Surrogate-model predictions

Q: What does ML-predicted HSE06 give for a complex of an interstitial Cr atom and an interstitial N atom in θ-aluminium oxide (remark: shallow levels aren't counted)?
A: The (+3/+2) thermodynamic transition level above the valence band edge is 0.77 eV.

Task: estimate the ML-r2SCAN result for As migration by the interstitial mechanism in GeO2 (P3121) (α-quartz, charge +1).
Answer: migration barrier 0.9 eV

Task: estimate the surrogate HSE06 result for a complex of Se on the O site and Ta on the Ti site in tetragonal strontium titanium oxide.
Answer: association energy for Se_O^+2 + Ta_Ti^+1 ⇌ (Se_O–Ta_Ti)^+3 (energy cost of separating the pair) -0.21 eV

Task: estimate the estimated HSE06 result for B on Zr's site next to Sr on Zr's site in monoclinic ZrO2 (P21/c).
Answer: association energy for neutral pair from neutral constituents (energy cost of separating the pair) 1.81 eV